Estimated by a model fitted to DFT

When an arsenic atom occupying a silicon site next to an yttrium atom occupying a silicon site in HfSiO4 [I41/amd] is calculated with ML-estimated HSE06, the Fermi-level-dependent binding energy at the conduction band's bottom is -1.51 eV.

When the first-neighbour pair formed by Cu on the Hf sublattice and a single Ta atom replacing Hf in monoclinic HfO2 is calculated with estimated HSE06 (remark: shallow levels aren't counted), the (0/-1) level measured from the valence band maximum is 1.73 eV.

When a complex of one K atom in an interstitial position and an interstitial Ni atom at nearest-neighbour separation in hexagonal GaN is calculated with ML-HSE06 (remark: shallow levels aren't counted), the +3/+2 charge-state transition energy above the VBM is 0.37 eV.

When the Ba_Zr-Sc_Zr pair in monoclinic ZrO2 is calculated with ML-estimated HSE06 (remark: shallow levels aren't counted), the 0/-1 charge-state transition energy above the VBM is 0.91 eV.

We ran estimated r2SCAN on vacancy-mediated Se diffusion in BeO [P63mc] (wurtzite, on O's site, paired with a vacancy of O, charge 0) and found that its migration energy is 5.39 eV.

We ran estimated HSE06 on the Si_S substitutional defect adjacent to a single Hf atom replacing Mo in 2H-MoS2 and found that its binding energy (positive if they attract) (Hf_Mo(0) + Si_S(0) → Hf_Mo–Si_S(0)) is 0.58 eV.

When Si on Ga's site next to interstitial Li in zinc-blende GaAs is calculated with surrogate HSE06, the binding energy (attraction positive) for Si_Ga(+1) + Li_i(+1) + 2 e⁻ → Si_Ga–Li_i(0) is -0.13 eV.

We ran ML-estimated HSE06 on the N_O-Sb_Al complex in sapphire (Al2O3) and found that its complex binding energy with E_F at the valence band's top is -2.1 eV.

When the B_Si-In_Si complex in 4H-SiC is calculated with estimated HSE06, the binding energy (attraction positive) for B_Si(0) + In_Si(0) → B_Si–In_Si(0) is 0.79 eV.

When the first-neighbour pair formed by Te at a site normally held by O and F at a site normally held by O in InGaZnO4 [P2/m] (an ordered alloy) is calculated with surrogate HSE06, the equilibrium binding energy at the valence band's top is -0.96 eV.

When an interstitial Cl atom in the first coordination shell of Sn substituting for Al in wurtzite AlN is calculated with estimated HSE06, the binding energy (Fermi level at the valence band's top) is -0.6 eV.

We ran ML-HSE06 on one Na atom in place of a host Ce atom with the Na_Ce substitutional defect as its nearest neighbour in fluorite CeO2 and found that its binding energy with the Fermi level at mid-gap is -0.51 eV.

We ran ML-HSE06 on Ti migration by the interstitial mechanism in Si [Fd-3m] (diamond-cubic, charge +2) and found that its kinetic barrier to long-range diffusion is 1.57 eV.

We ran estimated r2SCAN on the interstitial Au atom [+1] in zinc-blende AlAs and found that its kinetic barrier to long-range diffusion is 0.44 eV.

When Al on Ge's site next to Zn on Ge's site in diamond-cubic Ge [Fd-3m] is calculated with estimated HSE06, the fixed-charge binding energy (q = -2) is -0.41 eV.

We ran ML-estimated HSE06 on B on In's site next to interstitial Li in c-In2O3 and found that its binding energy (positive if they attract) (between neutral defects) is 0.59 eV.

We ran surrogate HSE06 on a nearest-neighbor pair of a K atom at an interstitial site and an extra, interstitial Co atom in diamond (remark: shallow levels aren't counted) and found that its (+2/+1) level measured from the valence band maximum is 2.62 eV.

We ran surrogate HSE06 on S on N's site next to interstitial O in β-Si3N4 and found that its charge-conserving binding energy for S_N(+1) + O_i(0) → S_N–O_i(+1) is 0.83 eV.

When interstitial Ga diffusion in ZnTe [F-43m] (zinc-blende, charge 0) is calculated with estimated r2SCAN, the migration barrier is 0.93 eV.

When Y on the O sublattice paired with the C_O substitutional defect at nearest-neighbour distance in cubic Y2O3 is calculated with ML-HSE06, the binding energy (positive if they attract) (C_O(+4) + Y_O(+4) → C_O–Y_O(+8)) is -1.72 eV.

When the V_W-Cu_i pair in bulk 2H-WSe2 is calculated with estimated HSE06, the binding energy of the -2 complex is 1.73 eV.

We ran surrogate HSE06 on the 1NN complex of one Cr atom in an interstitial position with As occupying one O site in rock-salt MgO (remark: shallow levels aren't counted) and found that its transition level for +3/+2 relative to the VBM is 1.51 eV.

We ran estimated HSE06 on the first-neighbour pair formed by P on the Si sublattice and Sb on the Si sublattice in alpha-quartz SiO2 [P3221] and found that its complex binding energy, P_Si(-1) + Sb_Si(-1) → P_Si–Sb_Si(-2) is 0.7 eV.

We ran ML-predicted HSE06 on Nb migration by the interstitial mechanism in SiGe [F-43m] (ordered zinc-blende, charge 0) and found that its migration barrier is 2.08 eV.

We ran ML-estimated HSE06 hybrid DFT on zinc on the scandium site next to an interstitial vanadium atom in cubic scandium oxide and found that its binding energy E$_{b}$ for $\mathrm{Zn_{Sc}}^{1-}$ + $\mathrm{vanadium_{i}}^{3+}$ ⇌ ($\mathrm{Zn_{Sc}}$–$\mathrm{vanadium_{i}}$)$^{2+}$ (> 0 is attractive) is 1.77 eV.

When the Zr_Sn-Cr_i pair in alpha-SnO [P4/nmm] is calculated with estimated HSE06, the charge-conserving binding energy for Zr_Sn(0) + Cr_i(+3) → Zr_Sn–Cr_i(+3) is 0.18 eV.

We ran surrogate HSE06 on Br_Te with a neighbouring V_Te in the +3 charge state in CdTe [F-43m] (zinc-blende) and found that its diffusion barrier is 1.35 eV.